These calculated values have been blurred a little, so none is exact

hafnium(IV) oxide (HfO₂) in #29, complex of a N atom occupying an O lattice site and a C atom occupying an O lattice site / approximate HSE06 hybrid DFT (remark: C_O–N_O(+5) may not be converged; the host may rearrange around C_O(+6); C_O(+6) may not be converged; the host may rearrange around N_O(+7); N_O(+7) may not be converged) / binding energy (positive if they attract) (Fermi level at the host's own trapped hole's level) -5.25 eV
4H-carborundum, complex of an interstitial O atom and a P atom occupying a C lattice site / approximate HSE06 hybrid DFT (remark: P_C–O_i(+1) is lower with its parts further apart) / binding energy (positive if they attract) (P_C(+1) + O_i(0) → P_C–O_i(+1)) -0.17 eV
aluminum(III) oxide (Al₂O₃) in #12, interstitial Fe (Feᵢ) diffusion, θ-phase, +3 charge state, unpaired electrons: 5 / approximate r2SCAN meta-GGA / migration barrier (along [0 1 0]) 0.9 eV
elemental silicon (Si), Zn-vacancy complex / approximate HSE06 hybrid DFT / transition level below conduction band (-1/-2) 0.3 eV
c-diindium trioxide, complex of a Ti atom occupying an In lattice site and a Hf atom occupying an In lattice site / approximate HSE06 hybrid DFT / binding energy (positive if they attract) (between neutral defects) 0.09 eV
hexagonal boron nitride, O atom occupying a N lattice site / approximate HSE06 hybrid DFT / transition level above valence band (+1/0) 4.42 eV
aluminium nitride (AlN), complex of an Y atom occupying an Al lattice site and a Ga atom occupying an Al lattice site / approximate HSE06 hybrid DFT / binding energy (positive if they attract) (Ga_Al(0) + Y_Al(0) → Ga_Al–Y_Al(0)) -0.4 eV